Surrogate-model predictions for possibly hypothetical materials (not calculations):

According to ML-r²SCAN, a pair of Be_Co and Co_Be antisite defects in BeCo2V (Fm-3m) (charge: 0) has an energy to exchange two nearby atoms of 1.17 eV.